Estimated by a model fitted to DFT

Formula  Case  Method  Remark  +3/+2 thermodynamic level below the CBM [eV]
theta-Al2O3  S_O substitution next to an extra, interstitial N atom  ML-HSE06  shallow levels aren't counted  5.87